formula & functional & remark & electron barrier height [eV] \\
\hline
Pm-3m HoRh(111) on P-3m1 Cs2PtC2(10-10) & ML-r²SCAN+rVV10 with HSE06 band edges & this method failed a lab check; 4f levels left out & 0.27 \\
film of MgAg(110) (Pm-3m) on ZnAl2Se4(100) (I-4) & ML-r²SCAN+rVV10 with HSE06 band edges & this method failed a lab check & 1.35 \\
film of NiSi2(111) (Fm-3m) on MoS2(0001) (P63/mmc) & ML-r²SCAN+rVV10 with HSE06 band edges & this method failed a lab check & 0.47 \\
film of TaB2(10-11) (P6/mmm) on TaVO5(100) (Pnma) & ML-r²SCAN+rVV10 with HSE06 band edges & this method failed a lab check & 0.05 \\